| Formula | Symmetry | System | Method | Result |
|---|---|---|---|---|
| YFeAsO | P4/nmm | - | ML-DFT (r2SCAN) | second-order elastic constant C$_{44}$ 34.7 GPa |
| intermetallic Y$_2$Ni$_2$In | Cmmm, orthorhombic | - | ML-DFT (r2SCAN) | Debye temperature (Θ$_D$) 290 K |
| GaGe$_2$HO$_6$ | C2/c, monoclinic | - | ML-r2SCAN + SOC | VB spin splitting 0.00 meV |
| Ba$_5$Te$_3$ (barium telluride) | P6$_3$/mcm, hexagonal | - | ML-r2SCAN+rVV10 | average phonon frequency 73.6 cm-1 |
| Sb5GeTe4 | I4/m | - | ML-r2SCAN+rVV10 | second-order elastic constant C$_{12}$ 29 GPa |
| intermetallic La$_2$PdFe$_4$Ga$_3$ | P$\bar{4}$m2, tetragonal | - | ML-DFT (r2SCAN) | volume-normalized absorption cross section of a small nanosphere in water (400–700 nm) 17.9 μm²/μm³ |
| intermetallic Sc$_3$Ni$_2$In$_3$ | P$\bar{6}$2m, hexagonal | - | ML-DFT (r2SCAN) | Fermi-level DOS including spin-orbit effects 0.603 per eV per atom |
| intermetallic MgCu$_4$In$_8$ | I4/mmm, tetragonal | - | ML-DFT (r2SCAN) | g(E$_F$) 0.316 per eV per atom |
| AlMo2(BO3)3 | P321 | - | ML-r2SCAN+U | estimated change in band gap per unit volumetric strain -0.42 eV |
| Zr2ON2 | C2/m | interstitial S | ML-r2SCAN, against HSE06's band edges | distance of the deepest charge transition level from the closer band edge 1.22 eV |
| Mg$_3$Ga$_2$Sn$_4$Bi$_6$O$_{22}$ | Fd$\bar{3}$m, cubic | - | ML-hybrid DFT (HSE06) | reflectivity below the band gap 0.149 |
| boron(III) bromide | Pmmn, orthorhombic | - | ML-r2SCAN+rVV10 shifted to the HSE06 gap | refractive index extrapolated to infinite wavelength 1.81 |
| BaTi$_5$Ge$_4$ (barium titanium germanide) | C2/m, monoclinic | - | ML-DFT (r2SCAN) | Fermi-level DOS including spin-orbit effects 0.530 per eV per atom |
| Co2O2F3 | Cm | - | ML-r2SCAN+U | energy separation to the next conduction band of the same spin 0.21 eV |
| intermetallic Ba$_2$Ir$_2$Mn | Immm, orthorhombic | - | ML-DFT (r2SCAN) | imaginary part of the dielectric constant at a wavelength of 633 nm 15.7 |
| HfB$_3$ (hafnium boride) | C2/c, monoclinic | - | ML-DFT (r2SCAN) | largest intraband plasma frequency 4.78 eV |